Approximate values from a learned model for known or invented materials:

[ML-r2SCAN] Hf4Nb2Cr3Ni3 in P4mm: predicted band gap = 0.00 eV
[ML-HSE06] Ti4SnPbO10 in P4/m, (211)-oriented surface, from the bulk band edges: IP = 6.06 eV
[ML-r2SCAN with HSE06 band edges] AgFeGe2O6 in C2/c, native O interstitial (O(i)) (remark: further charges may be stable): E(0/−) - E_VBM = 1.51 eV
[ML-r2SCAN] YbScF6 in P-31c: predicted band gap = 1.24 eV